{"formula": "bcc Tb", "case": "dilute Zr dopant", "xc": "ML-DFT (r2SCAN)", "solution enthalpy referenced to the pure solute element [eV]": 0.66}
{"formula": "Ca₄O₆Ti", "sg": "R3̄c", "case": "at a temperature of 300 K", "xc": "ML-DFT (r2SCAN)", "isotopically pure lattice thermal conductivity [W/m·K]": 3.19}
{"formula": "amorphous Fe₆₀Co₁₆Ni₁₆B₈ (at.%)", "xc": "ML-DFT (r2SCAN)", "remark": "a learned potential made the glass", "ρ [g/cc]": 7.91}
{"formula": "amorphous Ti68Mg28Si4 oxide", "xc": "ML-r2SCAN+rVV10", "remark": "a learned potential made the glass", "Young's modulus of elasticity [GPa]": 122}